Calculated results with some random noise added

cuprite Cu2O, P interstitial migration, +1 charge state by approximate DFT (r2SCAN) (remark: At the highest saddle the closed shell isn't the lowest electronic state) => ΔE_m for 3D migration 1.37 eV
4H-SiC (P6_3mc, hexagonal), As-O pair (As_{Si}–O_{C}) by approximate hybrid DFT (HSE06) => binding energy for E_F at the CBM (isolated defects minus complex) 2.28 eV
HfO2 (Pca21), Ti on Hf's site next to a vacancy of Hf by approximate hybrid DFT (HSE06) (remark: Ti_Hf–v_Hf(-5) may not be converged; Ti_Hf–v_Hf can rearrange into a lower defect; v_Hf(-4) may not be converged; v_Hf can rearrange into a lower defect) => binding energy for (Ti_{Hf}-V_{Hf}) (q = -5) formed from Ti_{Hf} (q = -1) + V_{Hf} (q = -4) (isolated defects minus complex) 0.17 eV
zinc-blende BAs, Cr interstitial migration, neutral by approximate DFT (r2SCAN) (remark: At the highest saddle the closed shell isn't the lowest electronic state; If the spin changes on the way, to 4 unpaired electrons, the barrier in r2SCAN could be as low as 1.86 eV; If the spin changes on the way, to 4 unpaired electrons, the barrier in HSE06 could be as low as 1.51 eV; If the spin changes on the way, to 2 unpaired electrons, the barrier in r2SCAN in the smaller cell could be as low as 2.58 eV) => ΔE_m for 3D migration 4.16 eV
β-Si3N4 (P63/m), Mg on Si's site next to Ti on Si's site by approximate hybrid DFT (HSE06) => binding energy for (Mg_{Si}-Ti_{Si}) (q = -1) formed from Mg_{Si} (q = -1) + Ti_{Si} (q = 0) (isolated defects minus complex) -0.1 eV
InP, Mg-vacancy pair (Mg_{In}–V_{P}) by approximate hybrid DFT (HSE06) => binding energy for (Mg_{In}-V_{P}) (q = 0) formed from Mg_{In} (q = -1) + V_{P} (q = +1) (isolated defects minus complex) 0.61 eV
quartz (SiO2) (P3_221, trigonal), Ga-Mg pair (Ga_{Si}–Mg_{Si}) by approximate hybrid DFT (HSE06) => binding energy for (Ga_{Si}-Mg_{Si}) (q = -2) formed from Ga_{Si} (q = -1) + Mg_{Si} (q = -1) (isolated defects minus complex) -0.05 eV
beta-Ga2O3 (C2/m, monoclinic), Mg-N pair (Mg_{Ga}–N_{O}) by approximate hybrid DFT (HSE06) => binding energy for (Mg_{Ga}-N_{O}) (q = -1) formed from Mg_{Ga} (q = -1) + N_{O} (q = 0) (isolated defects minus complex) -0.76 eV
GaN, Mg-vacancy pair (Mg_{Ga}–V_{Ga}) by approximate hybrid DFT (HSE06) (remark: the host may rearrange around Mg_Ga–v_Ga(0); Mg_Ga–v_Ga can rearrange into a lower defect) => binding energy for neutral defects (isolated defects minus complex) 0.69 eV
monoclinic ZrO2 (P21/c), C on O's site next to Sr on Zr's site by approximate hybrid DFT (HSE06) => binding energy for (C_{O}-Sr_{Zr}) (q = -4) formed from C_{O} (q = -2) + Sr_{Zr} (q = -2) (isolated defects minus complex) -1.41 eV
2H-MoS2, Se-H pair (Se_{S}–H_{i}) by approximate hybrid DFT (HSE06) => binding energy for E_F at midgap (isolated defects minus complex) -0.33 eV
ZnTe (F-43m), Cl on Te's site next to N on Te's site by approximate hybrid DFT (HSE06) (remark: the host may rearrange around Cl_Te–N_Te(-2)) => charge-state transition level (-2/0) referenced to the VBM 1.65 eV